ML-r2SCAN+rVV10 with HSE06 band edges predicts that Pm-3n W(100) on I-42m Zr3GeO8(101) (remark: this method failed a lab check) has an n-type barrier height of 1.47 eV.
ML-GGA-PBEsol gives orthorhombic GaIn5Pt3Rb (201) in Pmmn, #59 an electron work function of 3.55 eV.
ML-r²SCAN gives amorphous Si12P17C71 (at.%) (remark: a learned potential made the glass) a density of 4.26 g cm⁻³.
ML-HSEsol predicts that monoclinic Li5MgNaTe4 in P21/m, #11 (remark: without LO-TO splitting) has a highest optical phonon frequency at Γ of 394 cm⁻¹.
ML-r²SCAN predicts that the (100) surface of Ti19Se12 in C2/m has an electron work function of 3.75 eV.
ML-r²SCAN gives CaZr4N5 in Immm a mean linear CTE at 300 K of 7.4 ppm/°C.
ML-r²SCAN gives monoclinic Ag3F22Hf3K3Mn2 in P21/c, #14 a CBM effective mass of 0.67 m_0.
ML-r2SCAN+rVV10 gives bilayer CrTcTe3 (remark: this method failed a lab check) a work of separation W_sep of 0.350 J/m2.